1. Y<sub>5</sub>Bi<sub>3</sub>Sb<sub>2</sub>Pt<sub>5</sub> (Fmm2, No. 42): ML-DFT (r2SCAN) imaginary dielectric function ε<sub>2</sub> (interband only) at 2 eV 19
2. Ti<sub>3</sub>MoIr<sub>2</sub> (Cmmm, No. 65): ML-DFT (r2SCAN) imaginary dielectric function ε<sub>2</sub> (interband only) at 2 eV 42
3. Ca3Ru2Ge7 (Cmmm): ML-DFT (r2SCAN) imaginary dielectric function ε<sub>2</sub> (interband only) at 2 eV 14
4. Zr<sub>6</sub>IrGe<sub>2</sub> (P-62m, No. 189): ML-DFT (r2SCAN) imaginary dielectric function ε<sub>2</sub> (interband only) at 2 eV 21